Surrogate-model predictions

[ML-r2SCAN+rVV10] hexagonal MoS2(0001)/tetragonal CdAs2(110): work of separation = 0.52 J m-2
[ML-r2SCAN+rVV10] Ni(001) on a HfN(110) substrate (remark: this method has passed no lab check, and failed one on pairs that react): work of separation = 4.02 J m-2